Machine-learning estimates, not calculations

1. Zr (0001) (P6<sub>3</sub>/mmc)/Hf<sub>3</sub>Si<sub>2</sub> (110) (P4/mbm): estimated r²SCAN+rVV10 work per unit area to separate the interface into two free surfaces 3.9 J m-2
2. HfC (100) (Fm-3m)/Nb<sub>2</sub>Se (100) (C2/m): estimated r²SCAN+rVV10 work per unit area to separate the interface into two free surfaces 2.2 J m-2
3. ScNi<sub>2</sub> (110) (Fd-3m)/Er (0001) (P6<sub>3</sub>/mmc): estimated r²SCAN+rVV10 work per unit area to separate the interface into two free surfaces 3.6 J m-2
4. Bi<sub>2</sub>O<sub>2</sub>Se (103) (I4/mmm)/RbAu (110) (Pm-3m): estimated r²SCAN+rVV10 work per unit area to separate the interface into two free surfaces 0.6 J m-2
5. HoAs (100) (Fm-3m)/Ta<sub>2</sub>Si (101) (I4/mcm): estimated r²SCAN+rVV10 work per unit area to separate the interface into two free surfaces 2.1 J m-2
6. Fe (110) (Im-3m)/V<sub>5</sub>Si<sub>3</sub> (110) (I4/mcm): estimated r²SCAN+rVV10 work per unit area to separate the interface into two free surfaces 5.3 J m-2
7. CuTe (001) (Pmmn)/Mg<sub>2</sub>V<sub>2</sub>O<sub>7</sub> (010) (P-1): estimated r²SCAN+rVV10 (remark: this method failed a lab check: work of separation) work per unit area to separate the interface into two free surfaces 0.3 J m-2
8. Ni(111) on TeO2(101) (paratellurite structure): estimated r²SCAN+rVV10 (remark: this method failed a lab check: a work of adhesion's change between two substrates) reversible work per unit area to separate the interface into two free surfaces 1.4 J m-2